- Ir2Sc3B2N3(1 1 2) surface (space group I4/mmm): ML-DFT-r2SCAN work function 3.60 eV
- film of crystalline Ti3YN4 on ZrO2: ML-DFT-r2SCAN (remark: a learned potential made the glass; this method failed a lab check) effective work function 3.57 eV
- ScLaGe3Te6 (space group R-3m): ML-r²SCAN+rVV10 mean electron mass 0.76 electron masses
- film of In3Ta on Al2O3, with 2 interfacial O atoms per nm²: ML-DFT-r2SCAN (remark: a learned potential made the glass; this method failed a lab check) effective work function 4.38 eV
- Tm2GaSiSe4 (space group P-3m1), Er on Tm's site: ML-DFT-HSE06 (remark: further charges may be stable; 4f levels left out) transition level above valence band (+1/0) 0.01 eV
- Zn3AgSc6 (space group P21/m): ML-DFT-r2SCAN energy of formation -0.26 eV per atom
- Al4CuPt3 (space group P4/mmm): ML-DFT-r2SCAN energy of formation -0.87 eV per atom
- melt-quenched amorphous Ge0.4Sb0.11Se0.49: ML-r²SCAN+D3 (remark: a learned potential made the glass) formation energy -0.10 eV/atom